Values estimated by a neural network for possibly hypothetical materials (not first-principles results)

We ran ML-DFT (r2SCAN) on the (101̄7) facet of Al₄O₃(AsO₄)₂ in R32 (from the bulk band edges) and found that its E_vac − E_VBM is 8.29 eV. When the (210) facet of ordered Ba₀.₂₅Sr₀.₇₅Te in Fm3̄m (from the bulk band edges) is calculated with ML-hybrid DFT (HSE06), the E_vac − E_VBM is 4.86 eV. We ran ML-DFT (r2SCAN) on the (100) facet of Cs₂HfTa₃O₉F₃ in P4̄3m (from the bulk band edges) and found that its E_vac − E_VBM is 6.75 eV. When the (010) surface of Sr2NiUO6 in P21/c (from the bulk band edges) is calculated with ML-r2SCAN+U, the E_vac − E_VBM is 6.02 eV. When the (2-1-12) surface of LiSrCuF6 in P312 (from the bulk band edges) is calculated with ML-DFT (r2SCAN), the E_vac − E_VBM is 8.69 eV. When the (100) facet of copper difluoride in Pa3̄ (from the bulk band edges) is calculated with ML-hybrid DFT (HSE06), the E_vac − E_VBM is 8.95 eV. When the (010) facet of Mg₂SrO₃ in Immm (from the bulk band edges) is calculated with ML-DFT (r2SCAN), the E_vac − E_VBM is 4.79 eV. When the (101) surface of Sr2OS in I-42d (from the bulk band edges) is calculated with ML-DFT (r2SCAN), the E_vac − E_VBM is 4.23 eV. When the (11-23) surface of SnV2O3Cl8 in R3c (from the bulk band edges) is calculated with ML-r2SCAN+rVV10, the E_vac − E_VBM is 8.17 eV. When the (021) facet of Ni₂Mo₃O₁₂ in C2/c (from the bulk band edges) is calculated with ML-r2SCAN+U, the E_vac − E_VBM is 8.22 eV. We ran ML-r2SCAN+U on the (0001) surface of MnTcF6 in R-3 (from the bulk band edges) and found that its E_vac − E_VBM is 8.02 eV. When the (010) surface of SrNiF4 in Cmc21 (from the bulk band edges) is calculated with ML-r2SCAN+U, the E_vac − E_VBM is 7.61 eV. When the (100) surface of Mg8ScNb4N13 in P4bm (from the bulk band edges) is calculated with ML-hybrid DFT (HSE06), the E_vac − E_VBM is 4.51 eV. We ran ML-hybrid DFT (HSE06) on the (100) surface of CaCdSi2P4 in I-4 (from the bulk band edges) and found that its E_vac − E_VBM is 5.51 eV. When the (101) facet of Si₂BAs in I4̄2d (from the bulk band edges) is calculated with ML-hybrid DFT (HSE06), the E_vac − E_VBM is 5.13 eV. When the (022̄1) facet of ordered SnTe₁.₅S₀.₅ in R3m (from the bulk band edges) is calculated with ML-r2SCAN+rVV10, the E_vac − E_VBM is 5.50 eV. We ran ML-hybrid DFT (HSE06) on the (010) facet of calcium pyroniobate in C2/m (from the bulk band edges) and found that its E_vac − E_VBM is 7.04 eV. When the (111) facet of cupric tungstate in C2/c (from the bulk band edges) is calculated with ML-DFT (r2SCAN), the E_vac − E_VBM is 7.33 eV. When the (121) facet of WO(PO₄) in P4/n (from the bulk band edges) is calculated with ML-r2SCAN+U+rVV10, the E_vac − E_VBM is 7.22 eV. We ran ML-r2SCAN+rVV10 on the (21-30) surface of SrGa2P2 in P63/mmc (from the bulk band edges) and found that its E_vac − E_VBM is 2.86 eV. We ran ML-hybrid DFT (HSE06) on the (210) facet of NaGeB₃ in Pnnm (from the bulk band edges) and found that its E_vac − E_VBM is 4.88 eV. We ran ML-r2SCAN+U on the (01-1) surface of Mn(CO3)(O2) in P1 (from the bulk band edges) and found that its E_vac − E_VBM is 7.49 eV. We ran ML-hybrid DFT (HSE06) on the (211) facet of CuBCl₄ in P4̄2c (from the bulk band edges) and found that its E_vac − E_VBM is 7.19 eV. We ran ML-r2SCAN+rVV10 on the (10-14) surface of InN in P63/mmc (from the bulk band edges) and found that its E_vac − E_VBM is 5.24 eV.